Q: What does ML-r2SCAN+U give for Mo3O8 (P21)?
A: The mh* is 2.64 m_e.

Q: What does ML-r2SCAN+rVV10 give for a (01-18)-oriented Sr3(AsO4)2 surface (#166)?
A: The surface energy σ is 0.93 J/m2.

Task: estimate the ML-r2SCAN+rVV10 result for Sr(001) on Sc-ended ScB2(0001) (aluminium diboride structure) (remark: this method failed a lab check).
Answer: work of separation 1.24 J/m2

Q: What does ML-r2SCAN+rVV10 with HSE06 band edges give for cobalt substituting for indium in CdInAsS (#160) (remark: further charges may be stable)?
A: The (0/-) defect level above the top of the valence band is 0.34 eV.

Task: estimate the ML-r2SCAN+rVV10 result for Zn2Si10AsC (#65).
Answer: K0 95 GPa

Task: estimate the ML-DFT-r2SCAN result for Rb2ZnCl4 (#62).
Answer: ion-clamped dielectric constant (r²SCAN) 2.51

Q: What does ML-DFT-r2SCAN give for La7Al5Ga (R-3)?
A: The plasma energy is 1.90 eV.

Q: What does ML-DD-RSH-CAM give for carbon substituting for arsenic in As2S3 (#2) (remark: further charges may be stable)?
A: The (0/-) defect level above the top of the valence band is 1.20 eV.

Task: estimate the ML-r2SCAN+rVV10 result for a-SiBCaON (24.1 at.% Si, 9.9 at.% B, 5.5 at.% Ca, 44.8 at.% O and 15.7 at.% N) (remark: a learned potential made the glass).
Answer: E 83 GPa

Q: What does an ML model of a dielectric-dependent hybrid + spin-orbit coupling give for PbZrO3/LaInO3 on SrHf0.25Ti0.75O3(001) (remark: this method failed a lab check)?
A: The barrier height for electrons going from PbZrO3 to LaInO3 is 1.05 eV.

Task: estimate the ML-HSE06 on a learned potential's paths result for germanium vacancy migration in Ge2CrNbS6 (#65) (ion charge: 2, path: the easiest).
Answer: E_mig 1.01 eV

Task: estimate the ML-DFT-r2SCAN result for a-HfO2 covered by crystalline PtCd (remark: a learned potential made the glass).
Answer: unrelaxed W_sep 1.17 J/m2

Task: estimate the ML-r2SCAN with HSE06's shift result for amorphous Hf65Te18Zr17 oxide (remark: a learned potential made the glass; this method failed a lab check).
Answer: predicted Tauc optical gap 4.33 eV

Q: What does ML-DFT-HSE06 give for MoGd2O6 (C2)?
A: The ε_inf is 4.27.

Q: What does ML-r2SCAN+rVV10 give for the (210) surface of Li2GeBi (P4/mmm)?
A: The E_vac − EF is 3.73 eV.

Q: What does ML-r2SCAN+rVV10 give for C8H8Cu2Mo4N4O13 (#2)?
A: The ΔEf is -0.91 eV atom⁻¹.